Surrogate-model predictions

When P on O's site next to interstitial Mn in wurtzite ZnO is calculated with surrogate HSE06, the neutral-state association energy is 1.86 eV.
When F on O's site next to Re on Al's site in θ-Al2O3 is calculated with estimated HSE06, the defect-pair binding energy for F_O(+1) + Re_Al(0) → F_O–Re_Al(+1) is 0.22 eV.